Output of a DFT surrogate for real and hypothetical materials

[ML-r2SCAN+rVV10] CdKCsBr4 in P2_1/m: effective hole mass = 1.37 m0
[ML-r2SCAN+U] CdZnMg14O16 in P-62c: effective hole mass = 2.11 m0